Neural-network predictions for possibly hypothetical materials (not first-principles results).

Pt₂YGe(311) surface [Cmcm, orthorhombic] by ML-r2SCAN → surface energy 1.35 J/m^2
Y3Rh2AgIn3 [P-62m], (10-10) surface by ML-r2SCAN → surface energy 1.25 J/m^2
RhRu3Ge2 [P-4m2], (100) surface by ML-r2SCAN → surface energy 1.84 J/m^2
PrNdF6 [P321], (0001) surface by ML-r2SCAN → surface energy 0.72 J/m^2
Co₇Se₈(10-10) surface [P3₁21, trigonal] by ML-r²SCAN+rVV10 → surface energy 0.83 J/m^2
CrRh₇Bi₈O₂₄(101) surface [P-1, triclinic] by ML-r2SCAN → surface energy 1.06 J/m^2
TbKTe₄(001) surface [P4/nbm, tetragonal] by ML-r2SCAN → surface energy 0.31 J/m^2
Ti₂NaS₃(01-13) surface [P-3m1, trigonal] by ML-r2SCAN → surface energy 0.56 J/m^2